Approximate values from a learned model for known or invented materials (not first-principles results).

PtTe2 on an InP(001) substrate | ML-DFT (r2SCAN) | interface energy: 0.6 J/m²